Values estimated by a neural network (not first-principles results).

monoclinic C<sub>2</sub>H<sub>6</sub>O<sub>2</sub>V<sub>4</sub> (P2<sub>1</sub>/c, #14)
functional: ML-r2SCAN+rVV10 shifted to the HSE06 gap
limiting efficiency of a 0.5-micrometre-thick solar cell based on the direct absorption spectrum: 23.6 %

tetragonal Ca<sub>2</sub>Si<sub>3</sub>Zn<sub>5</sub> (P4mm, #99)
functional: ML-DFT-r2SCAN
elastic stiffness constant C<sub>66</sub>: 44.7 GPa

Sr2Hf3TiV2O15 (P-1)
functional: ML-DFT-r2SCAN
band-gap shift per unit pressure: 4 meV/GPa

LaSc2Ag (P4/mmm)
functional: ML-DFT-r2SCAN
ħω of the lowest plasmon: 11.3 eV

monoclinic AgB<sub>2</sub>InO<sub>8</sub> (C2/c, #15)
functional: ML-DFT-r2SCAN
phonon free energy F<sub>ph</sub>(1000 K): -166 meV per atom

tetragonal AlPt<sub>4</sub>Ti<sub>3</sub> (P4/mmm, #123)
functional: ML-DFT-r2SCAN
average interband dielectric loss factor ε″ over the 800–2500 nm band: 36.9

cubic AsCa<sub>3</sub>Cl<sub>3</sub> (Pm-3m, #221)
functional: ML-r2SCAN+rVV10
zero-point vibrational energy (ZPVE): 29.3 meV per atom

tetragonal Co<sub>2</sub>Si<sub>4</sub>Ta<sub>9</sub> (P4/mbm, #127)
functional: ML-DFT-r2SCAN
ε<sub>2</sub>^inter(1.5 eV): 30.2